Machine-learning estimates for real and hypothetical materials (not first-principles results)

At the ML-r2SCAN+U level, MnV(AsO4)2F2 (P-1) (at 300 K) shows an isotopically pure lattice thermal conductivity of 5.3 W m⁻¹ K⁻¹.
According to ML-r2SCAN, Be2PoTe (C2/c) (temperature: 300) has a direction-averaged phonon thermal conductivity of the isotopically pure crystal at room temperature from the Boltzmann transport equation with r2SCAN of 28.8 W m⁻¹ K⁻¹.
At the ML-r2SCAN+rVV10 level, Ba6Te3H2S4 (P21/c) (at 300 K) shows an isotopically pure lattice thermal conductivity of 1.11 W m⁻¹ K⁻¹.
According to ML-r2SCAN, Ba24BeHf5O36 (P-1) (temperature: 300) has a direction-averaged phonon thermal conductivity of the isotopically pure crystal at room temperature from the Boltzmann transport equation with r2SCAN of 1.13 W m⁻¹ K⁻¹.
At the ML-r2SCAN level, Ca2GdRuO6 (P2_1/c) (at 300 K) shows an isotopically pure lattice thermal conductivity of 3.16 W m⁻¹ K⁻¹.
According to ML-r2SCAN+U, VSiMo2Se2O10 (Cc) (at 300 K) has an isotopically pure lattice thermal conductivity of 4.0 W m⁻¹ K⁻¹.
At the ML-r2SCAN level, Sr4CaSnP18Pt12 (P-1) shows a direction-averaged phonon thermal conductivity of the isotopically pure crystal at room temperature from the Boltzmann transport equation with r2SCAN of 3.6 W m⁻¹ K⁻¹.
At the ML-r2SCAN+rVV10 level, GeTeSe (C2/c) (at 300 K) shows an isotopically pure lattice thermal conductivity of 1.15 W m⁻¹ K⁻¹.
At the ML-r2SCAN level, LuBiO3 (R3c) shows a direction-averaged phonon thermal conductivity of the isotopically pure crystal at room temperature from the Boltzmann transport equation with r2SCAN of 3.4 W m⁻¹ K⁻¹.
At the ML-r2SCAN+rVV10 level, CuN2F2 (C2/m) (at 300 K) shows an isotopically pure lattice thermal conductivity of 3.06 W m⁻¹ K⁻¹.
According to ML-r2SCAN, Bi2TiO5 (Cmc2_1) (at 300 K) has an isotopically pure lattice thermal conductivity of 1.36 W m⁻¹ K⁻¹.
At the ML-r2SCAN level, Ag2CdGeS4 (Pc) shows a direction-averaged phonon thermal conductivity of the isotopically pure crystal at room temperature from the Boltzmann transport equation with r2SCAN of 0.48 W m⁻¹ K⁻¹.
At the ML-r2SCAN level, Cs2Si2O3S2 (P-43m) (temperature: 300) shows a direction-averaged phonon thermal conductivity of the isotopically pure crystal at room temperature from the Boltzmann transport equation with r2SCAN of 0.58 W m⁻¹ K⁻¹.
According to ML-r2SCAN, Gd7Ti5O20 (Pmc2_1) has a direction-averaged phonon thermal conductivity of the isotopically pure crystal at room temperature from the Boltzmann transport equation with r2SCAN of 3.22 W m⁻¹ K⁻¹.
At the ML-r2SCAN+rVV10 level, GaScTe3 (R3m) shows a direction-averaged phonon thermal conductivity of the isotopically pure crystal at room temperature from the Boltzmann transport equation with r2SCAN of 5.5 W m⁻¹ K⁻¹.
According to ML-r2SCAN+U, Sr3MoO4 (Fmm2) (at 300 K) has an isotopically pure lattice thermal conductivity of 6.4 W m⁻¹ K⁻¹.
According to ML-r2SCAN+rVV10, Mg2W3GeSe8 (P-3m1) (temperature: 300) has a direction-averaged phonon thermal conductivity of the isotopically pure crystal at room temperature from the Boltzmann transport equation with r2SCAN of 5.6 W m⁻¹ K⁻¹.
At the ML-r2SCAN level, holmium oxide bromide (R-3m) shows a direction-averaged phonon thermal conductivity of the isotopically pure crystal at room temperature from the Boltzmann transport equation with r2SCAN of 10.1 W m⁻¹ K⁻¹.
At the ML-r2SCAN+rVV10 level, HgMg2Te3 (Cc) shows a direction-averaged phonon thermal conductivity of the isotopically pure crystal at room temperature from the Boltzmann transport equation with r2SCAN of 1.18 W m⁻¹ K⁻¹.
According to ML-r2SCAN+rVV10, SrPSe4 (P-1) (at 300 K) has an isotopically pure lattice thermal conductivity of 0.67 W m⁻¹ K⁻¹.
At the ML-r2SCAN+rVV10 level, Sb3O4 (P2_1/c) (at 300 K) shows an isotopically pure lattice thermal conductivity of 1.68 W m⁻¹ K⁻¹.
At the ML-r2SCAN+rVV10 level, Zr2TiSi7S13 (P-1) (temperature: 300) shows a direction-averaged phonon thermal conductivity of the isotopically pure crystal at room temperature from the Boltzmann transport equation with r2SCAN of 4.5 W m⁻¹ K⁻¹.
According to ML-r2SCAN+rVV10, SrCdS2 (P2_1/c) (at 300 K) has an isotopically pure lattice thermal conductivity of 1.30 W m⁻¹ K⁻¹.
At the ML-r2SCAN level, NaPrSi2O6 (Amm2) shows a direction-averaged phonon thermal conductivity of the isotopically pure crystal at room temperature from the Boltzmann transport equation with r2SCAN of 3.3 W m⁻¹ K⁻¹.
At the ML-r2SCAN level, Cd6RuO12 (R-3) (at 300 K) shows an isotopically pure lattice thermal conductivity of 2.11 W m⁻¹ K⁻¹.
At the ML-r2SCAN level, LiTiRhGe (F-43m) (at 300 K) shows an isotopically pure lattice thermal conductivity of 17.2 W m⁻¹ K⁻¹.
According to ML-r2SCAN, B2BiSb (P-42c) has a direction-averaged phonon thermal conductivity of the isotopically pure crystal at room temperature from the Boltzmann transport equation with r2SCAN of 89 W m⁻¹ K⁻¹.
At the ML-r2SCAN+rVV10 level, C12H19NO6 (P21) (at 300 K) shows an isotopically pure lattice thermal conductivity of 1.24 W m⁻¹ K⁻¹.
At the ML-r2SCAN+rVV10 level, ScBSe3 (Cmc2_1) shows a direction-averaged phonon thermal conductivity of the isotopically pure crystal at room temperature from the Boltzmann transport equation with r2SCAN of 8.8 W m⁻¹ K⁻¹.
According to ML-r2SCAN, BaTi2O4 (I4_1/a) (at 300 K) has an isotopically pure lattice thermal conductivity of 4.2 W m⁻¹ K⁻¹.
According to ML-r2SCAN+U, barium tetraborate (P6_3/m) (at 300 K) has an isotopically pure lattice thermal conductivity of 8.1 W m⁻¹ K⁻¹.
According to ML-r2SCAN+rVV10, SrGeSe2 (Pmc2_1) has a direction-averaged phonon thermal conductivity of the isotopically pure crystal at room temperature from the Boltzmann transport equation with r2SCAN of 2.22 W m⁻¹ K⁻¹.